Estimated by a model fitted to DFT

* hexagonal Zn (0001) on a cubic Ca (100) substrate: estimated r2SCAN+rVV10 ideal work of separation (W_sep) 1.52 J m⁻²
* L12 NbRh3 (100) on a cubic LaAlO3 (100) substrate: estimated r2SCAN+rVV10 (remark: this method failed a lab check: work of separation) ideal work of separation (W_sep) 2.75 J m⁻²
* tetragonal Sn (110) on a tetragonal CaO2 (001) substrate: estimated r2SCAN+rVV10 (remark: this method failed a lab check: work of separation) ideal work of separation (W_sep) 1.36 J m⁻²
* rhombohedral SrSn2As2 (0001) on a rock-salt TbTe (100) substrate: estimated r2SCAN+rVV10 ideal work of separation (W_sep) 0.52 J m⁻²
* P63/mmc Ti(10-10) on Fm-3m La(100): estimated r2SCAN+rVV10 ideal work of separation (W_sep) 2.62 J m⁻²
* I4/mcm CoSn2(100) on Pm-3m ScPt(110): estimated r2SCAN+rVV10 ideal work of separation (W_sep) 1.93 J m⁻²
* hexagonal Zn (10-10) on a trigonal Co2AlSi2 (01-11) substrate: estimated r2SCAN+rVV10 ideal work of separation (W_sep) 2.01 J m⁻²
* trigonal SiTe2 (0001) on a cubic Na2Se (111) substrate: estimated r2SCAN+rVV10 (remark: this method failed a lab check: work of separation) ideal work of separation (W_sep) 0.21 J m⁻²
* P213 PdGa(100) on Fmmm Cs2P3(001): estimated r2SCAN+rVV10 (remark: this method failed a lab check: work of separation) ideal work of separation (W_sep) 0.39 J m⁻²
* tetragonal NbPd3 (112) on a hcp Os (0001) substrate: estimated r2SCAN+rVV10 ideal work of separation (W_sep) 5.43 J m⁻²
* orthorhombic Fe3Al2Si4 (010) on a cubic YH2 (110) substrate: estimated r2SCAN+rVV10 ideal work of separation (W_sep) 2.54 J m⁻²
* cubic Ir (110) on a cubic FeSi (110) substrate: estimated r2SCAN+rVV10 (remark: this method failed a lab check: work of separation) ideal work of separation (W_sep) 5.04 J m⁻²
* I4/mmm NbGa3(101) on I4/mmm Pr2O2Te(101): estimated r2SCAN+rVV10 (remark: this method failed a lab check: work of separation) ideal work of separation (W_sep) 1.11 J m⁻²
* hexagonal Mo2GaC (0001) on a rhombohedral Al2O3 (0001) substrate: estimated r2SCAN+rVV10 (remark: this method failed a lab check: work of separation) ideal work of separation (W_sep) 1.69 J m⁻²
* bcc Cs (110) on a hexagonal Dy (0001) substrate: estimated r2SCAN+rVV10 ideal work of separation (W_sep) 0.55 J m⁻²
* CsCl-type NdZn (110) on a cubic Ir3Ge7 (110) substrate: estimated r2SCAN+rVV10 ideal work of separation (W_sep) 2.65 J m⁻²
* rhombohedral Ti5Al2C3 (0001) on a 413 MAX phase AlTi4N3 (0001) substrate: estimated r2SCAN+rVV10 ideal work of separation (W_sep) 4.96 J m⁻²
* cubic ScAs (100) on an orthorhombic GeS (001) substrate: estimated r2SCAN+rVV10 (remark: this method failed a lab check: work of separation) ideal work of separation (W_sep) 0.45 J m⁻²
* cubic HoTl (110) on a cubic YIr2 (110) substrate: estimated r2SCAN+rVV10 ideal work of separation (W_sep) 3.58 J m⁻²
* tetragonal Nb3B2 (100) on a fcc Pd (100) substrate: estimated r2SCAN+rVV10 ideal work of separation (W_sep) 4.72 J m⁻²
* fcc Cu (110) on a hexagonal Ti3Se4 (10-10) substrate: estimated r2SCAN+rVV10 ideal work of separation (W_sep) 1.71 J m⁻²
* cubic YB12 (110) on an orthorhombic NaAlF4 (010) substrate: estimated r2SCAN+rVV10 (remark: this method failed a lab check: work of separation) ideal work of separation (W_sep) 0.72 J m⁻²
* Fm-3m Ag(100) on I4/mcm Ni2B(110): estimated r2SCAN+rVV10 ideal work of separation (W_sep) 2.76 J m⁻²
* bcc V (100) on a cubic Mg2Sn (111) substrate: estimated r2SCAN+rVV10 (remark: this method failed a lab check: work of separation) ideal work of separation (W_sep) 1.79 J m⁻²
* I-42d CdSnP2(110) on Cmcm DyCl3(010): estimated r2SCAN+rVV10 ideal work of separation (W_sep) 0.23 J m⁻²
* tetragonal Nb5Se4 (110) on an orthorhombic PdGe (101) substrate: estimated r2SCAN+rVV10 ideal work of separation (W_sep) 1.37 J m⁻²
* tetragonal YB4 (001) on a tetragonal Pd4S (001) substrate: estimated r2SCAN+rVV10 ideal work of separation (W_sep) 4.33 J m⁻²
* cubic ScPd3 (100) on an orthorhombic V3B4 (110) substrate: estimated r2SCAN+rVV10 ideal work of separation (W_sep) 3.57 J m⁻²
* Fm-3m GeTe(110) on I-42d AgGaSe2(101): estimated r2SCAN+rVV10 ideal work of separation (W_sep) 0.43 J m⁻²
* oP10-CrB4 (001) on a hcp Lu (0001) substrate: estimated r2SCAN+rVV10 ideal work of separation (W_sep) 4.1 J m⁻²
* δ-NbN (100) on a L21 Co2FeAl (110) substrate: estimated r2SCAN+rVV10 ideal work of separation (W_sep) 2.63 J m⁻²
* P4/mmm MnPt(001) on P63/mmc InSe(0001): estimated r2SCAN+rVV10 (remark: this method failed a lab check: work of separation) ideal work of separation (W_sep) 1.21 J m⁻²